At the ML-r2SCAN+rVV10 level, Re(0001) in contact with molybdenum disilicide-structured WSi₂(110) (remark: this method failed a lab check) shows an interfacial cleavage energy of 5.10 J/m^2. According to an ML model of a learned potential, amorphous Bi₀.₄₉La₀.₃₃Mg₀.₁₈Ox has a ρ_mass of 5.57 g/cc. According to ML-r2SCAN+rVV10, triclinic B₂₈H₂₈N₂NiO₂Po₄ in P1̄, no. 2 has a formation energy of -0.19 eV/atom. According to ML-DFT (r2SCAN), monoclinic Au₃Ru₂Os₆Fe₃Zn₁₀ in Pm, no. 6 has a shear modulus of elasticity of 62 GPa. At the ML-r2SCAN+rVV10 level, amorphous B₀.₄₃₃N₀.₅₆₇:H (10 at.% H, 2.180 g/cc) (remark: a learned potential made the glass) shows a formation energy per atom (E_form) of -0.95 eV/atom. According to ML-DFT (r2SCAN), orthorhombic In₃RhMgY in Pmma, no. 51 has a shear modulus of elasticity of 40.8 GPa. According to ML-r2SCAN+rVV10, cubic Cu₆Sb₅Br₇ in Pa3̄, no. 205 has a formation energy of -0.30 eV/atom. At the ML-hybrid DFT (HSE06) level, monoclinic InW₃Cl₂F₆ in C2/m, no. 12 shows an estimated VBM–CBM gap of 2.98 eV. According to ML-DD-RSH-CAM with spin-orbit coupling, rhombohedral WAcN₃ in R3c, no. 161 has an estimated VBM–CBM gap of 1.68 eV. At the ML-DFT (r2SCAN) level, tetragonal Ir₂Ga₇In₆Mg₂Hf₄ in P4/nmm, no. 129 shows a formation energy of -0.39 eV/atom. At the ML-DFT (r2SCAN) level, orthorhombic CuRhLa₃ in Cmcm, no. 63 shows an estimated VBM–CBM gap of 0.00 eV. According to ML-r2SCAN on a learned potential's paths, Ni vacancy hopping in cubic Ni₂Ge in Fm3̄m, no. 225 (ion charge: 2, path: the easiest) has a migration energy of 0.84 eV. According to an ML model of an optimally tuned hybrid with spin-orbit coupling, triclinic TiMgY₈Sr₉O₂₄ in P1̄, no. 2 has an estimated VBM–CBM gap of 5.71 eV. At the ML-r2SCAN with hybrid band edges level, Ga₀.₅Hf₀.₅O₁.₀₇N₀.₄₆ on a Si₃Ge substrate (remark: a learned potential made the glass; this method failed a lab check) shows a conduction band offset (insulator relative to the semiconductor) of 0.82 eV. At the ML-DFT (r2SCAN) level, Re3B on c-BN(001) shows a specific interfacial energy of 4.73 J/m^2. At the ML-r2SCAN+rVV10 level, tetragonal ordered CdSnAs₀.₅P₀.₅ in P4mm, no. 99 shows a formation energy of -0.05 eV/atom. At the ML-DFT (r2SCAN) level, triclinic Sr₃Li₅GeN₅ in P1, no. 1 shows a formation energy of -0.65 eV/atom. According to ML-r2SCAN+D4, trigonal NbZr₂Te₆ in P3̄1m, no. 162 has a shear modulus of elasticity of 18.2 GPa. At the ML-r2SCAN+rVV10 level, the hexagonal V₂AlC(0001)/orthorhombic Ta₃N₅(110) interface (remark: this method failed a lab check) shows a work of separation (WoS) of 3.59 J/m^2. At the ML-r2SCAN with HSE06 band edges level, N on O's site in SmPO4 in P6422 (remark: further charges may be stable; 4f levels left out) shows a (0/+) level relative to the valence band maximum of 1.30 eV. At the ML-hybrid DFT (HSE06) level, the N(O) defect in monoclinic Sc₂O₄ in C2/m, no. 12 (remark: further charges may be stable) shows a (0/+) level relative to the valence band maximum of 2.03 eV. According to ML-r2SCAN+rVV10, rhombohedral CdTl₂Se₄ in R3m, no. 160 has a K_0 of 35.2 GPa. At the ML-r2SCAN+rVV10 with HSE06 band edges level, the 4H SiC(112̄0)/orthorhombic Ag₅SbS₄(010) heterojunction shows a valence band lineup (film measured from the substrate) of -0.86 eV. According to ML-HSE06 + spin-orbit coupling, the Al₀.₅In₀.₅As/Al₀.₂₅In₀.₇₅As heterojunction, strained to InP (001) (remark: this method failed a lab check) has a valence band lineup (first layer measured from the second layer) of -0.21 eV. At the ML model of an optimally tuned hybrid with spin-orbit coupling level, K2RbAlSb2 in Ibam shows an estimated VBM–CBM gap of 1.86 eV. According to ML-DFT (r2SCAN), monoclinic NbNaN₂ in P2₁/c, no. 14 has an estimated VBM–CBM gap of 1.76 eV. According to ML-DFT (r2SCAN), Ta4GeSi7 in P3212 has a plasma frequency ω_p of 3.28 eV. According to an ML model of a dielectric-dependent hybrid + spin-orbit coupling, the LaSc₀.₇₅Al₀.₂₅O₃/KTaO₃ heterojunction, strained to BaTiO₃ (001) (remark: this method failed a lab check) has a valence band lineup (first layer measured from the second layer) of 0.10 eV. According to ML-DFT (r2SCAN), BaSm2Te4 in Pnma (remark: 4f levels left out) has an estimated VBM–CBM gap of 1.09 eV. At the ML-HSE06 + spin-orbit coupling level, Zn0.375Cd0.625Se/GaAs0.625P0.375 on GaAs0.4375Sb0.5625(110) (remark: this method failed a lab check) shows a conduction band lineup (second layer measured from the first layer) of -0.02 eV. At the ML-r2SCAN+rVV10 level, Rh(111) in contact with delafossite-structured CuAlO₂(011̄2) (remark: this method failed a lab check) shows an interfacial cleavage energy of 1.52 J/m^2. At the ML-DFT (r2SCAN) level, the 4H-SiC(0001)–Ir₂P interface shows a specific interfacial energy of 1.00 J/m^2.